Estimates for ideal, clean interfaces

formula	theory	remark	work of separation [J/m²]
BaAg2(011) [Imma] on a cobalt monosilicide (100) [P213] substrate	ML-r²SCAN+rVV10	-	1.79
Pnma CoB(110) on P4/mmm Sr2Nb5O9(001)	ML-r²SCAN+rVV10	-	1.95
Pm-3m PdCu3(111) on P-3m1 MgO2H2(0001)	ML-r²SCAN+rVV10	this method failed a lab check: work of separation	0.49
CuAu(110) [P4/mmm] on a strontium fluoride (110) [Fm-3m] substrate	ML-r²SCAN+rVV10	this method failed a lab check: work of separation	0.49
Tl(0001) on Al-ended Ti2AlN(0001) (211 MAX structure)	ML-r²SCAN+rVV10	this method has passed no lab check, and failed one on pairs that react	1.19
trititanium aluminide (0001) [P63/mmc] on a niobium digermanide (0001) [P6222] substrate	ML-r²SCAN+rVV10	-	4.47
niobium nitride (100) [Fm-3m] on a Sb2Te2Se(0001) [R-3m] substrate	ML-r²SCAN+rVV10	this method failed a lab check: work of separation	0.73
CaPdF6(01-12) [R-3] on a MgMoN2(0001) [P63/mmc] substrate	ML-r²SCAN+rVV10	-	4.85